# Estimates from a network trained on simulations for possibly hypothetical materials (not calculations)

Formula	Symmetry	Case	Functional	Remark	Result
BaTe₄Y₂	C2/c	-	ML-HSE06	-	electronic permittivity 6.9
O₄PV	Cmcm	-	ML-HSE06	-	electronic permittivity 3.4
Rh₂RuZr₄	Cmcm	-	ML-r2SCAN	-	plasma frequency 3.4 eV
amorphous S₀.₃₇Ga₀.₃₂Si₀.₃₁	-	-	ML-HSE06	a learned potential made the glass	predicted gap without tail states 2.3 eV
cubic LaN(100)/tetragonal CuGaSe₂(101) heterostructure	-	-	ML-r2SCAN+rVV10 with HSE06 band edges	-	valence offset (film less substrate) 0.5 eV
Nb₂O₉Rb₄Sr	P-3m1	-	ML-r2SCAN+rVV10	-	mean electron effective mass 4 m_e
CaInTe₂	I4/mmm	-	ML-r2SCAN+rVV10	-	formation energy -1.1 eV/atom
amorphous Se₀.₄₃Ge₀.₃₅Sb₀.₁₃Sn₀.₀₉	-	-	ML-r2SCAN+rVV10	a learned potential made the glass	formation energy -0.1 eV/atom
NiS₁₄Si₂Y₆	P3	(10-10) surface, from the bulk band edges	ML-HSE06	-	ionization energy 6.3 eV
YSeF	P21/m	(30-1) surface, from the bulk band edges	ML-r2SCAN	-	ionization energy 5.9 eV
Au₁₂Fe₄Yb	Im-3	Fe_Yb + Yb_Fe antisite pair, charge: 0	ML-r2SCAN	-	energy to exchange two nearby atoms 1.7 eV
Hf₂Ni on top of AlAs(001)	-	-	ML-r2SCAN	-	interface energy 0.3 J/m²
Rh(001) on top of Hf-terminated SrHfO₃(101)	-	-	ML-r2SCAN+rVV10 with HSE06 band edges	-	electron barrier 3.0 eV
LaCr2InSeS4	C2	-	ML-r2SCAN+rVV10	-	predicted band gap 0.7 eV
BaLu₂NpO₁₅Se₄	P-1	-	ML-HSE06, on the structure from r2SCANh	-	electronic permittivity in HSE06 3.2
Ba2Ca2Hf2Nb4O13	I4/mmm	-	ML-HSE06	-	predicted band gap 0.0 eV